Estimated by a model fitted to DFT

ML-estimated HSE06 gives Nb on Al's site next to Sc on Al's site in wurtzite AlN in P63mc a binding energy for all-neutral constituents of 0.31 eV.
estimated HSE06 gives one Cu atom in an interstitial position adjacent to one Cu atom in an interstitial position in low quartz (SiO2) an energy lowering upon pairing, Cu_i(+1) + Cu_i(+2) → Cu_i–Cu_i(+3) of -1.39 eV.
ML-predicted HSE06 predicts that the Fe_Ga-W_Ga pair in zinc-blende GaP in F-43m has a binding energy in the neutral charge state of 1.09 eV.
ML-HSE06 predicts that one Sn atom in place of a host Zn atom directly beside substitutional Sc on the Zn site in crystalline InGaZnO4, with Ga and Zn ordered in rows has a binding energy evaluated at the valence band's top of -0.56 eV.
ML-HSE06 predicts that interstitial N next to interstitial N in monoclinic HfO2 has a binding energy (positive if they attract) (N_i(-1) + N_i(-1) → N_i–N_i(-2)) of 0.64 eV.
surrogate HSE06 gives a Ca_Si substitution next to a Pd atom occupying a Si site in Si-I a binding energy for all-neutral constituents of 1.87 eV.
ML-predicted HSE06 predicts that Pt substituting for C beside N at a C site in diamond has a binding energy for E_F pinned at the valence band's top of 0.65 eV.
ML-estimated HSE06 predicts that a complex of substitutional Al on the Zn sublattice and a N interstitial in B4 ZnO has a binding energy of the neutral pair of 1.77 eV.
ML-predicted HSE06 gives silicon replacing a hafnium atom beside iron replacing a zirconium atom in Hf0.5Zr0.5O2 in hafnia's polar orthorhombic form, with Hf and Zr in alternate (001) planes a binding energy (positive if they attract) (between neutral defects) of 0.4 eV.
ML-HSE06 predicts that a gallium atom occupying a magnesium site next to a carbon interstitial in rock-salt MgO has a fixed-charge binding energy for Ga_Mg(+1) + C_i(-1) → Ga_Mg–C_i(0) of 1.19 eV.
estimated HSE06 gives Zr at a site normally held by Ga directly beside one Be atom in an interstitial position in wurtzite GaN a complex binding energy, Zr_Ga(+1) + Be_i(+2) + 2 e⁻ → Zr_Ga–Be_i(+1) of -0.08 eV.
estimated HSE06 predicts that the C_Si-Na_Ge complex in zinc-blende SiGe in F-43m (an ordered alloy) has a fixed-charge binding energy (q = 0) of 1.04 eV.
ML-predicted HSE06 predicts that S substituting for As next to the Cl_As substitutional defect in zinc-blende GaAs has a complex binding energy, Cl_As(+2) + S_As(+1) → Cl_As–S_As(+3) of -0.45 eV.
estimated HSE06 gives an interstitial F atom next to one Be atom in place of a host C atom in 4H-SiC a reaction energy gain for Be_C(0) + F_i(-1) → Be_C–F_i(-1) of 2.43 eV.
estimated HSE06 predicts that the Na_i-Ni_i complex in monoclinic Ga2O3 has a binding energy with pair and constituents neutral of 0.16 eV.
ML-estimated HSE06 gives carbon in place of one sulfur atom next to a Sr_W substitution in bulk 2H-WS2 a complex binding energy with E_F at the valence band's top of 1.42 eV.
ML-HSE06 gives the I_S-Ti_Mo pair in bulk 2H-MoS2 a charge-conserving binding energy for I_S(+1) + Ti_Mo(-2) → I_S–Ti_Mo(-1) of 1.18 eV.
ML-estimated HSE06 predicts that the 1NN complex of the Al-on-Sr substitution with one Cr atom in an interstitial position in tetragonal SrTiO3 in I4/mcm has a binding energy of the +2 complex of 0.53 eV.
ML-predicted HSE06 gives the Cl_Sb-La_Ga pair in zinc-blende GaSb an energy released by the reaction Cl_Sb(0) + La_Ga(0) → Cl_Sb–La_Ga(0) of 0.86 eV.
estimated HSE06 gives Al occupying one In site and Cl on the P sublattice on neighbouring sites in cubic InP in F-43m a binding energy for Al_In(0) + Cl_P(0) → Al_In–Cl_P(0) of 0.2 eV.
ML-estimated HSE06 predicts that a H atom at an interstitial site beside Mo on the Ti site in rutile TiO2 in P42/mnm has a binding energy for Mo_Ti(+1) + H_i(+1) → Mo_Ti–H_i(+2) of -0.03 eV.
estimated HSE06 gives a complex of Ca in place of one W atom and interstitial H in 2H-WSe2 in P63/mmc a binding energy for Ca_W(0) + H_i(+1) → Ca_W–H_i(+1) of 0.69 eV.
ML-estimated HSE06 gives P on N's site next to interstitial Co in bulk hexagonal BN a binding energy (positive if they attract) (Fermi level at mid-gap) of 0.66 eV.
ML-predicted HSE06 predicts that a complex of a single N interstitial and the K interstitial at nearest-neighbour separation in α-Al2O3 has a fixed-charge binding energy (q = 0) of 0.95 eV.